Approximate values: calculated results with some random noise added.

[approximate r2SCAN with HSE06 band edges] The hole injection barrier for VRh3/AlN(10-10) (remark: this method failed its lab check) is 2.8 eV.
For the hole injection barrier for TaGe2/ZnSe(001) (remark: this method failed a lab check: a barrier's change between two contacts on one III–V crystal; this method failed a lab check: a barrier's change between two nitrides or other such compounds on Si or Ge), the approximate r2SCAN with HSE06 band edges value is about 0.75 eV.
The hole injection barrier obtained with approximate r2SCAN+rVV10 with HSE06 band edges for Pbam Ru5Si3(010) on I-4 ZnGa2S4(100) (remark: this method failed a lab check: a barrier's change between two metals on one substrate) is about 1.25 eV.
In the case of a film of crystalline Al3Re on HfO2, interfacial oxygen 4.5 nm⁻² (remark: a learned potential made the glass; doubtful), the hole injection barrier from approximate r2SCAN with HSE06 band edges is 4.56 eV.
For the hole injection barrier of a film of crystalline Ru3Ta on ZrO2, interfacial oxygen 2 nm⁻² (remark: a learned potential made the glass; doubtful), approximate r2SCAN with HSE06 band edges yields 3.5 eV.
The hole injection barrier obtained with approximate r2SCAN with HSE06 band edges for α-FeSi2/BeTe(110) (remark: this method failed a lab check: a barrier's change between two contacts on one III–V crystal; this method failed a lab check: a barrier's change between two nitrides or other such compounds on Si or Ge) is about 1.0 eV.
